glassy Te-K-As (31 at.% K and 24 at.% As, balance Te) | ML-r2SCAN+rVV10 (remark: a learned potential made the glass) | modulus of elasticity: 18.8 GPa